ML estimates for real and hypothetical materials.

Within ML-r2SCAN, tetragonal YAg(SO4)2 (I-42m) is found to have a m_e* (DOS) of 0.6 m_e.

Within ML-r2SCAN, hexagonal SrYbSi4N7 (P63mc) is found to have a m_e* (DOS) of 12 m_e.

Within ML-r2SCAN+rVV10, rhombohedral NaBaTiTaO6 (R3m) is found to have a m_e* (DOS) of 2.1 m_e.

Within ML-r2SCAN, Ta2Pt3S8 (Pbam) is found to have a m_e* (DOS) of 1.1 m_e.